Machine-learning estimates, not calculations

Within ML-estimated r2SCAN+rVV10, SrPd$_2$ (111) [Fd$\bar{3}$m]/LaPt$_2$ (111) [Fd$\bar{3}$m] is found to have an ideal work of separation (W$_{sep}$) of 2.95 J m-2.
Pnma CaMnO3(010) on F-43m BeSe(100) was studied in ML-estimated r2SCAN+rVV10, where its ideal work of separation (W$_{sep}$) equals 2.13 J m-2.
Within ML-estimated r2SCAN+rVV10, Mg (0001) in contact with IrSi (011) (remark: this method has passed no lab check, and failed one on pairs that react) is found to have a separation work of 2.31 J m-2.
Fe (110) [Im$\bar{3}$m]/Y$_2$Si$_2$O$_7$ (010) [C2/m] was studied in ML-estimated r2SCAN+rVV10 (remark: this method failed a lab check: work of separation), where its ideal work of separation (W$_{sep}$) equals 0.81 J m-2.
Cu$_2$GeTe$_3$ (101) [Imm2]/Hf$_3$AlN (001) [Cmcm] was studied in ML-estimated r2SCAN+rVV10, where its ideal work of separation (W$_{sep}$) equals 2.17 J m-2.
Within ML-estimated r2SCAN+rVV10, HfIr$_3$ (110) [Pm$\bar{3}$m]/Nb$_3$S$_4$ (10$\bar{1}$0) [P6$_3$/m] is found to have an ideal work of separation (W$_{sep}$) of 2.79 J m-2.
Within ML-estimated r2SCAN+rVV10, Cmcm HfGe2(021) on P6222 NbGe2(0001) is found to have an ideal work of separation (W$_{sep}$) of 2.21 J m-2.
Within ML-estimated r2SCAN+rVV10, IrO$_2$ (100) [P4$_2$/mnm]/BeO$_2$H$_2$ (001) [P2$_1$2$_1$2$_1$] (remark: this method failed a lab check: work of separation) is found to have an ideal work of separation (W$_{sep}$) of 2.1 J m-2.